Rough figures, taken from calculations and perturbed at random

| compound | case | functional | binding energy (positive if they attract) (C_O(-1) + Sr_Hf(-2) → C_O–Sr_Hf(-3)) [eV] |
|---|---|---|---|
| ferroelectric orthorhombic hafnium oxide | (C(O)–Sr(Hf)) defect complex | approximate hybrid DFT (HSE06) | -0.74 |